According to ML-r2SCAN+rVV10 with HSE06 band edges, Fm-3m Au(110) on Cccm SrGa2Te4(010) (remark: this method failed a lab check) has a ΦBn of 0.1 eV.